Rough figures, taken from calculations and perturbed at random

Crystal  Symmetry  System  Method  Remark  Result
o-HfO2  Pca2_1  F_O–V_O center  approximate hybrid DFT (HSE06)  -  (+/0) charge transition level above the VBM 4.86 eV
wurtzite AlN  -  Sc_Al–Si_Al center  approximate hybrid DFT (HSE06)  -  (+/0) charge transition level above the VBM 5.07 eV
zircon-type HfSiO4  -  P_Si–P_Si center  approximate hybrid DFT (HSE06)  some electrons of P_Si–P_Si(-4) may be the host's own; P_Si–P_Si(-4) may not be converged; some electrons of P_Si–P_Si(-6) may be the host's own; P_Si–P_Si(-6) may not be converged; the host may rearrange around P_Si–P_Si(-6)  (4-/6-) charge transition level above the VBM 6.29 eV
baddeleyite (ZrO2)  -  Ge_Zr–Sc_Zr center  approximate hybrid DFT (HSE06)  -  (-/3-) charge transition level above the VBM 3.62 eV
corundum (Al2O3)  -  C_O–Hf_Al center  approximate hybrid DFT (HSE06)  C_O–Hf_Al(-3) has rearranged away from the named sites; the host may rearrange around C_O–Hf_Al(-3)  (-/3-) charge transition level above the VBM 7.85 eV